Surrogate-model predictions

## monoclinic HfO2, nearest-neighbour configuration of an extra F atom between lattice sites and the N interstitial
surrogate HSE06 results
remark: shallow levels aren't counted
ε(0/-2) − E_V: 2.96 eV

## 4H-SiC (P63mc), V_C-Co_i complex
ML-predicted HSE06 results
remark: shallow levels aren't counted
(+2/+1) level measured from the valence band maximum: 0.79 eV

## orthorhombic Si2N2O, Cl_N-Ni_i pair
ML-HSE06 results
remark: shallow levels aren't counted
+2/0 level, VBM-referenced: 3.34 eV

## alpha-Al2O3 (R-3c), Zn_Al substitutional defect immediately neighbouring the Sc_Al substitutional defect
ML-estimated HSE06 results
remark: shallow levels aren't counted
transition level above valence band (+1/0): 0.59 eV

## rock-salt MgO, F_O-Mn_i complex
estimated HSE06 results
remark: shallow levels aren't counted
thermodynamic charge transition level (+1/0) from the valence band: 5.35 eV

## wurtzite AlN, nearest-neighbour configuration of a single Br atom replacing N and Li substituting for Al
estimated HSE06 results
remark: shallow levels aren't counted
+1/0 level, VBM-referenced: 0.91 eV

## hexagonal La2O3, single O atom replacing La next to substitutional Ca on the La site
ML-predicted HSE06 results
remark: shallow levels aren't counted
thermodynamic +2/+1 level above the valence band: 0.86 eV

## CuAu-type InGaAs2, V_As vacancy paired with a vacancy on the gallium site, an ordered alloy
ML-predicted HSE06 results
remark: shallow levels aren't counted
transition level above valence band (0/-2): 0.42 eV